Machine-learning estimates, not calculations

Within surrogate r2SCAN+rVV10, Pm-3m Rb3AuO(100) on F-43m BeTe(100) is found to have a W_sep of 1.18 J/m^2.
ZnSe (111)A [F-43m] grown on RbDyO2 (10-14) [R-3m] was studied in surrogate r2SCAN+rVV10, where its W_sep equals 0.65 J/m^2.
Within surrogate r2SCAN+rVV10, R-3m KLaO2(0001) on Pnma GeSe(100) is found to have a W_sep of 0.23 J/m^2.
Within surrogate r2SCAN+rVV10, CoAl2O4 (111) [Fd-3m] grown on SnO2 (101) [P4_2/mnm] is found to have a W_sep of 2.14 J/m^2.
Within surrogate r2SCAN+rVV10, CoSn2 (110) [I4/mcm] grown on Ti3O (10-10) [P-31c] is found to have a W_sep of 3.19 J/m^2.
I4/mmm NbPd3(112) on P63/mmc NiAs(10-10) was studied in surrogate r2SCAN+rVV10, where its W_sep equals 2.73 J/m^2.
TaN (100) [Fm-3m] grown on Ag3Sn (001) [Pmmn] was studied in surrogate r2SCAN+rVV10, where its W_sep equals 1.35 J/m^2.
PtCoO2 (0001) [R-3m] grown on Ir3Si4 (100) [Pnma] was studied in surrogate r2SCAN+rVV10, where its W_sep equals 5.66 J/m^2.
Ru2Si (010) [Pnma] grown on CaCN2 (01-12) [R-3m] was studied in surrogate r2SCAN+rVV10 (remark: this method failed a lab check: work of separation), where its W_sep equals 1.03 J/m^2.
LuMg (100) [Pm-3m] grown on NiSb (10-11) [P6_3/mmc] was studied in surrogate r2SCAN+rVV10, where its W_sep equals 3.57 J/m^2.
NbN (100) [Fm-3m] grown on Ti2Se (100) [Pnnm] was studied in surrogate r2SCAN+rVV10, where its W_sep equals 2.55 J/m^2.
Within surrogate r2SCAN+rVV10, Fm-3m Pt(100) on R-3c InBO3(10-11) (remark: this method failed a lab check: work of separation) is found to have a W_sep of 1.2 J/m^2.